compound; symmetry; case; method; defect formation enthalpy ΔH_f [eV]
Mn₂Cu₄Te₉; No. 119; V_Mn⁰, Mn-rich; ML-r2SCAN; 1.65
Ba₂AgIn₇; No. 115; V_Ba⁰, Ba-rich; ML-r2SCAN; 3.20
PtAu₂Zn; No. 99; V_Zn⁰, Zn-rich; ML-r2SCAN; 1.29
Sr₁₅B₄P₁₄; No. 75; V_P⁰, P-rich; ML-r2SCAN; 2.70
AcIr₂Bi; No. 62; V_Ir⁰, Ir-rich; ML-r2SCAN; 0.05
Al₂SiS₃; No. 164; V_S⁰, S-rich; ML-r2SCAN; 3.39
GdLaO₃; No. 185; V_O⁰, O-rich; ML-r2SCAN; 6.50
SrNbSi₂O₇; No. 5; V_Si⁰, Si-rich; ML-r2SCAN; 3.84
Sr₆CaPt(BO₃)₆; No. 148; V_B⁰, B-rich; ML-r2SCAN; 8.67
Li₄Ca₃Cd₂Sb₂S₄; No. 164; V_S⁰, S-rich; ML-r2SCAN+rVV10; 5.28
CuRuO₄; No. 2; V_Ru⁰, Ru-rich; ML-r2SCAN; 5.73
spinel ZnSc₂O₄; -; V_O⁰, O-rich; ML-r2SCAN; 5.86